| formula | space group | method | result |
|---|---|---|---|
| hexagonal InMn<sub>4</sub>GeC<sub>2</sub> | P-6m2 | ML-DFT (r2SCAN) | states at Fermi level with spin-orbit coupling 0.34 per eV per atom |
| cubic Ir<sub>7</sub>Zr | Fm-3m | ML-DFT (r2SCAN) | reflectance (650 nm) 70 % |
| orthorhombic TlK<sub>2</sub>Cl<sub>3</sub> | Pmc2<sub>1</sub> | ML-r2SCAN+rVV10 shifted to the HSE06 gap | refractive index at 589 nm 1.8 |
| cubic ZnCu<sub>6</sub>Pd | Fm-3m | ML-DFT (r2SCAN) | density 9 g/cm³ |
| orthorhombic Mg<sub>2</sub>Sc<sub>3</sub>SiB<sub>4</sub>Ir<sub>12</sub> | Amm2 | ML-DFT (r2SCAN) | sunlight absorbed by an opaque piece 46 % |
| trigonal Ti<sub>15</sub>CsO<sub>6</sub>N<sub>12</sub> | P-31m | ML-DFT (r2SCAN) | vibrational free energy (600 K) -27 meV/atom |
| orthorhombic Sr<sub>2</sub>SiO<sub>5</sub> | Fddd | ML-r2SCAN+U | zero point energy 72 meV/atom |
| triclinic PS<sub>5</sub>Cl | P1 | ML-r2SCAN+rVV10 and r2SCAN | strongest infrared line's intensity 319 km/mol |
| TiCoCu2Sb4 | P4/mmm | ML-r2SCAN+rVV10 | size of the spin polarisation at Fermi level 1 % |
| Mg2NIr3Ge4 | P-4m2 | ML-DFT (r2SCAN) | colour CIELAB (L*) 74 |
| ScAtO3 | R3m | ML-r2SCAN shifted to the HSE06 gap | refractive index at 589 nm (across c) 2.3 |
| Fe2B3 | Cmcm | ML-DFT (r2SCAN) | resistivity times mean free path 18 ×10⁻¹⁶ Ω m² |